Estimated by a model fitted to DFT

When Ga(111) grown on Os(10-11) is calculated with ML-estimated r2SCAN+rVV10, the interfacial work of separation is 4.15 J/m2.
We ran ML-estimated r2SCAN+rVV10 on fcc Co(111) grown on AlSb(110) (remark: this method failed a lab check: work of separation) and found that its interfacial work of separation is 2.04 J/m2.
When HfH2(112) grown on YbSi2(10-11) is calculated with ML-estimated r2SCAN+rVV10, the interfacial work of separation is 1.78 J/m2.
When Ag(111) grown on BaZnO2(0001) is calculated with ML-estimated r2SCAN+rVV10 (remark: this method failed a lab check: work of separation), the interfacial work of separation is 0.72 J/m2.
When the Nb2C(0001)–Cd(0001) interface is calculated with ML-estimated r2SCAN+rVV10 (remark: this method has passed no lab check, and failed one on pairs that react), the interfacial work of separation is 2.91 J/m2.
When LaNi2(100) grown on ferroelectric orthorhombic HfO2(100) is calculated with ML-estimated r2SCAN+rVV10 (remark: this method failed a lab check: work of separation), the interfacial work of separation is 1.97 J/m2.
We ran ML-estimated r2SCAN+rVV10 on Pm-3m TmIn3(100) on R-3m Y2C(10-14) and found that its interfacial work of separation is 1.96 J/m2.
We ran ML-estimated r2SCAN+rVV10 on Ta(110) grown on In4Te3(010) (remark: this method failed a lab check: work of separation) and found that its interfacial work of separation is 1.17 J/m2.
When YMg(110) grown on CoF2(100) is calculated with ML-estimated r2SCAN+rVV10 (remark: this method failed a lab check: work of separation), the interfacial work of separation is 2.83 J/m2.
When SrPd2(100) grown on VN(100) is calculated with ML-estimated r2SCAN+rVV10, the interfacial work of separation is 1.95 J/m2.
When ZrRh3(110) grown on LiF(100) is calculated with ML-estimated r2SCAN+rVV10 (remark: this method failed a lab check: work of separation), the interfacial work of separation is 0.87 J/m2.
We ran ML-estimated r2SCAN+rVV10 on Cu2SiS3(010) grown on Sr2NBr(10-11) and found that its interfacial work of separation is 0.61 J/m2.
When NaInSe2(01-12) grown on Pr2O2Te(101) is calculated with ML-estimated r2SCAN+rVV10, the interfacial work of separation is 0.45 J/m2.
When the Co-ended CoSi(111)–Ce(111) interface is calculated with ML-estimated r2SCAN+rVV10 (remark: this method has passed no lab check, and failed one on pairs that react), the interfacial work of separation is 3.33 J/m2.
We ran ML-estimated r2SCAN+rVV10 on TaB(001) grown on Ta2Si(112) and found that its interfacial work of separation is 4.99 J/m2.
We ran ML-estimated r2SCAN+rVV10 on the TaN-ended tungsten carbide-type TaN(10−11)–RuAl(110) interface (remark: this method has passed no lab check, and failed one on pairs that react) and found that its interfacial work of separation is 3.82 J/m2.
We ran ML-estimated r2SCAN+rVV10 on SrHg(111) grown on Ta2Ni(110) and found that its interfacial work of separation is 2.51 J/m2.
We ran ML-estimated r2SCAN+rVV10 on WSi2(001) grown on Nd(0001) and found that its interfacial work of separation is 3.43 J/m2.
We ran ML-estimated r2SCAN+rVV10 on Mg3Nb6O11(0001) grown on Cs2SnCl6(111) and found that its interfacial work of separation is 0.83 J/m2.
We ran ML-estimated r2SCAN+rVV10 on Na3As(10-10) grown on AlN(10-10) and found that its interfacial work of separation is 1.1 J/m2.
We ran ML-estimated r2SCAN+rVV10 on Hf3Ge2(111) grown on Re(10-11) and found that its interfacial work of separation is 4.56 J/m2.
We ran ML-estimated r2SCAN+rVV10 on Fm-3m Co2FeAl(100) on R-3m Pt2Te3(0001) and found that its interfacial work of separation is 1.91 J/m2.
When the K-ended KMgF3(001)–Zn(0001) interface is calculated with ML-estimated r2SCAN+rVV10 (remark: this method failed a lab check: a work of adhesion's change between two substrates), the interfacial work of separation is 0.24 J/m2.
We ran ML-estimated r2SCAN+rVV10 on Rb2S3(010) grown on Si3Ge(110) [diamond structure (100)] and found that its interfacial work of separation is 1.42 J/m2.